Machine-learning estimates, not calculations

- polar orthorhombic hafnia (Pca2₁, #29), defect pair of a substitutional Zr impurity at the Hf site and a substitutional W impurity at the Hf site (ZrHf–WHf): ML-predicted HSE06 (remark: shallow levels aren't counted) transition level above valence band (0/-1) 4.83 eV
- 4H-silicon carbide, defect pair of a Cr interstitial and a substitutional Ge impurity at the Si site (Crᵢ–Ge_Si): ML-HSE06 (remark: shallow levels aren't counted) transition level above valence band (+1/0) 2.43 eV